{"formula": "CuGe3Te4", "sg": "Pm-3m, cubic", "xc": "ML-r2SCAN+rVV10", "formation enthalpy [eV/atom]": 0.02}
{"formula": "Li4Sc3PuS8", "sg": "R32", "case": "interstitial H", "xc": "ML-DD-RSH-CAM", "remark": "further charges may be stable", "(+/0) thermodynamic transition level above the valence band edge [eV]": 2.09}